MgInF3(100) slab (space group P-1, #2), from the bulk band edges; ML-HSE; ionization potential 5.00 eV